ML estimates for real and hypothetical materials.

- film of TiAl(101) on rutile-structured GeO$_2$(101): ML-r2SCAN+rVV10 (remark: this method failed a lab check) work of interfacial separation per unit area 3.65 J/m2
- film of Pt(111) on NaTaO$_3$(010): ML-r2SCAN+rVV10 (remark: this method failed a lab check) work of interfacial separation per unit area 0.71 J/m2
- film of Cd(0001) on Ta$_3$N$_5$(011): ML-r2SCAN+rVV10 (remark: this method failed a lab check) work of interfacial separation per unit area 0.70 J/m2
- Ga(010) on Ti-ended Ti5Si3(0001) (Mn5Si3 structure): ML-r2SCAN+rVV10 (remark: this method failed a lab check) work of interfacial separation per unit area 2.73 J/m2